Surrogate-model predictions

A Mg atom occupying a Cu site next to Si substituting for Cu in cuprite Cu2O was studied in surrogate HSE06, where its binding energy at E_F = the valence band's top equals -0.23 eV. Ga on Ge's site next to Zn on Ge's site in germanium was studied in ML-estimated HSE06 (remark: shallow levels aren't counted), where its -1/-2 level relative to the VBM equals 0.27 eV. One Ta atom in place of a host Zr atom directly beside Ti at a site normally held by Zr in m-ZrO2 was studied in surrogate HSE06 (remark: shallow levels aren't counted), where its energy of the +1/0 transition below the conduction band bottom equals 1.7 eV. Substitutional Mn on the Al sublattice next to Se substituting for N in wurtzite AlN (P63mc) was studied in surrogate HSE06, where its binding energy of the pair in charge state +3 equals -0.48 eV. Within estimated HSE06, Be on Hf's site next to W on Hf's site in monoclinic HfO2 (P21/c) is found to have a binding energy (attraction positive) for Be_Hf(-2) + W_Hf(-1) → Be_Hf–W_Hf(-3) of -0.21 eV. Within ML-estimated HSE06, Mg on Si's site next to N on C's site in zinc-blende SiC is found to have a E_B (neutral) of 3.18 eV. As occupying one O site and the Ti-on-Hf substitution on neighbouring sites in Hf0.5Zr0.5O2 in hafnia's polar orthorhombic form, with Hf and Zr in alternate (001) planes was studied in estimated HSE06, where its energy released by the reaction As_O(-1) + Ti_Hf(0) → As_O–Ti_Hf(-1) equals 0.72 eV. Within estimated HSE06, Ca on Si's site next to Zr on Si's site in α-quartz SiO2 (remark: shallow levels aren't counted) is found to have a +1/0 charge-state transition energy above the VBM of 0.65 eV.